a-HfSiO4 with a manganese metal gate by ML-DFT (r2SCAN) (remark: a learned potential made the glass) -> unrelaxed work of separation 1.64 J/m²
a-HfO2 with a crystalline W3Ta metal gate, with 7 interfacial O atoms per nm² by ML-DFT (r2SCAN) (remark: a learned potential made the glass) -> unrelaxed work of separation 3.06 J/m²
a-Al2O3 with a Hf3Cu metal gate by ML-DFT (r2SCAN) (remark: a learned potential made the glass) -> unrelaxed work of separation 3.53 J/m²
LaTi on amorphous HfSiO4 by ML-DFT (r2SCAN) (remark: a learned potential made the glass) -> unrelaxed work of separation 2.62 J/m²
Ag3Al on amorphous HfSiO4 by ML-DFT (r2SCAN) (remark: a learned potential made the glass) -> unrelaxed work of separation 0.48 J/m²
Ni3Ti on amorphous SiO2 by ML-DFT (r2SCAN) (remark: a learned potential made the glass) -> unrelaxed work of separation 1.20 J/m²
a-Al2O3 with a crystalline NbZr metal gate, with 4.5 interfacial O atoms per nm² by ML-DFT (r2SCAN) (remark: a learned potential made the glass) -> unrelaxed work of separation 2.63 J/m²
ZrTi on amorphous Al2O3 by ML-DFT (r2SCAN) (remark: a learned potential made the glass) -> unrelaxed work of separation 3.97 J/m²
a-ZrO2 with a Ru3Nb metal gate by ML-DFT (r2SCAN) (remark: a learned potential made the glass) -> unrelaxed work of separation 2.59 J/m²
a-HfO2 with a HfY metal gate, with 2 interfacial O atoms per nm² by ML-DFT (r2SCAN) (remark: a learned potential made the glass) -> unrelaxed work of separation 3.87 J/m²
V3Co on amorphous Al2O3 by ML-DFT (r2SCAN) (remark: a learned potential made the glass) -> unrelaxed work of separation 2.71 J/m²
Bi3Cr on amorphous SiO2 by ML-DFT (r2SCAN) (remark: a learned potential made the glass) -> unrelaxed work of separation 0.04 J/m²
a-Al2O3 with an Os3Ta metal gate by ML-DFT (r2SCAN) (remark: a learned potential made the glass) -> unrelaxed work of separation 2.35 J/m²
SnZr on amorphous ZrO2 by ML-DFT (r2SCAN) (remark: a learned potential made the glass) -> unrelaxed work of separation 1.92 J/m²
a-Al2O3 with a crystalline Mo3Ni metal gate, with 2 interfacial O atoms per nm² by ML-DFT (r2SCAN) (remark: a learned potential made the glass) -> unrelaxed work of separation 2.09 J/m²
a-HfO2 with a crystalline Ta3NbN4 metal gate by ML-DFT (r2SCAN) (remark: a learned potential made the glass) -> unrelaxed work of separation 1.40 J/m²
a-Al2O3 with a WZn metal gate, with 7 interfacial O atoms per nm² by ML-DFT (r2SCAN) (remark: a learned potential made the glass) -> unrelaxed work of separation 2.25 J/m²
a-SiO2 with a crystalline NbHfC2 metal gate by ML-DFT (r2SCAN) (remark: a learned potential made the glass) -> unrelaxed work of separation 0.98 J/m²
Co3Ir on amorphous HfO2 by ML-DFT (r2SCAN) (remark: a learned potential made the glass) -> unrelaxed work of separation 2.16 J/m²
CoPb on amorphous Al2O3 by ML-DFT (r2SCAN) (remark: a learned potential made the glass) -> unrelaxed work of separation 0.18 J/m²
a-HfSiO4 with a crystalline beryllium metal gate by ML-DFT (r2SCAN) (remark: a learned potential made the glass) -> unrelaxed work of separation 1.38 J/m²
a-Al2O3 with a Lu3Mo metal gate by ML-DFT (r2SCAN) (remark: a learned potential made the glass) -> unrelaxed work of separation 3.72 J/m²
a-HfSiO4 with a PdW metal gate by ML-DFT (r2SCAN) (remark: a learned potential made the glass) -> unrelaxed work of separation 0.79 J/m²
a-SiO2 with a strontium metal gate by ML-DFT (r2SCAN) (remark: a learned potential made the glass) -> unrelaxed work of separation 3.20 J/m²
crystalline Mo3Be on amorphous ZrO2 by ML-DFT (r2SCAN) (remark: a learned potential made the glass) -> unrelaxed work of separation 2.72 J/m²
a-Al2O3 with a largely disordered Sc3V metal gate, with 4.5 interfacial O atoms per nm² by ML-DFT (r2SCAN) (remark: a learned potential made the glass) -> unrelaxed work of separation 3.62 J/m²
a-Al2O3 with a crystalline lutetium metal gate by ML-DFT (r2SCAN) (remark: a learned potential made the glass) -> unrelaxed work of separation 4.83 J/m²
a-ZrO2 with a Ba3Hf metal gate by ML-DFT (r2SCAN) (remark: a learned potential made the glass) -> unrelaxed work of separation 3.09 J/m²
ZnNb on amorphous HfSiO4 by ML-DFT (r2SCAN) (remark: a learned potential made the glass) -> unrelaxed work of separation 0.76 J/m²
a-Al2O3 with an Os3Sc metal gate by ML-DFT (r2SCAN) (remark: a learned potential made the glass) -> unrelaxed work of separation 2.93 J/m²
a-HfO2 with a largely disordered HfSr metal gate by ML-DFT (r2SCAN) (remark: a learned potential made the glass) -> unrelaxed work of separation 3.42 J/m²
a-ZrO2 with a largely disordered Pb3Ru metal gate, with 7 interfacial O atoms per nm² by ML-DFT (r2SCAN) (remark: a learned potential made the glass) -> unrelaxed work of separation 2.27 J/m²